Estimates, from a fitted model

Columns: ML-estimated refractive index; ML-estimated band gap E_g [eV]
Li2MoH4O6: 1.62 4.48
Na2ZnO4: 1.60 3.57
ZrFeAs3Cl8O7: 1.80 2.52
Cd0.986Te0.755Sb0.2435Bi0.0155 [F-43m, cubic]: 3.07 0.96
MnCoBi2O6: 2.75 1.29
Al2Si2MoO10: 1.64 4.07
Tl0.75Cs0.25Br: 2.08 3.28
Cu7Sc6La2O19 [P63/mmc, hexagonal]: 2.29 2.01
Ba2BBrN2: 1.91 3.33
Cu3Fe2Si3O12: 2.00 2.58
Pb2TiCl2O3: 2.21 3.28
Rb3SeO4F: 1.51 5.35
HCdV0.6P0.4O4: 1.88 3.42
Ca3Al2K12O12: 1.66 3.99
LiNbO6PrSr: 2.09 3.74
LiPrO2: 2.03 4.83